# Neural-network predictions for known or invented materials

Task: estimate the ML-r²SCAN with HSE06 band edges result for ZrNi2Ga on AlGaN2(10-10) (remark: this method failed a lab check).
Answer: electron barrier 1.8 eV

Q: What does ML-r²SCAN with HSE06 band edges give for ZrRuSi on CdTe(001) (remark: this method failed a lab check)?
A: The electron barrier is 0.5 eV.